Learned estimates of DFT results (not simulated directly).

Calculations on CsRb5Mg5Br2H14 in Cmc21 with ML-r²SCAN+rVV10 yield a magnetic moment per atom of 0.000 μB/atom.
With ML-r²SCAN+U, we obtain for GaVO3 in R3c a magnetic moment per atom of 0.400 μB/atom.
With ML-hybrid DFT (HSE06), we obtain for Sr15MgSn16O48 in I-42m a magnetic moment per atom of 0.000 μB/atom.
With ML-DFT (r2SCAN), we obtain for Ti2MnNiPt2Sb3 in Imm2 a magnetic moment per atom of 0.308 μB/atom.
Calculations on SrSn2P2 in I4/mmm with ML-r²SCAN+rVV10 yield a magnetic moment per atom of 0.000 μB/atom.
With ML-r²SCAN+rVV10, we obtain for MgGa2As2Se7 in R-3 a magnetic moment per atom of 0.000 μB/atom.
Calculations on HoFe2P2 in I4/mmm with ML-DFT (r2SCAN) (remark: 4f moments left out) yield a magnetic moment per atom of 0.000 μB/atom.
Calculations on Y3Mg2Zr3Mo3Rh3O26 in P21 with ML-DFT (r2SCAN) yield a magnetic moment per atom of 0.000 μB/atom.
With ML-r²SCAN+rVV10, we obtain for Rb2TiTe3 in C2/m a magnetic moment per atom of 0.000 μB/atom.
With ML-r²SCAN+rVV10, we obtain for YCuNiTe4S6 in P42/m a magnetic moment per atom of 0.000 μB/atom.
Calculations on K3Na2Ag3Br4Cl4 in P-1 with ML-r²SCAN+rVV10 yield a magnetic moment per atom of 0.000 μB/atom.
With ML-DFT (r2SCAN), we obtain for Pt4Mn3Ti in P4/mmm a magnetic moment per atom of 0.001 μB/atom.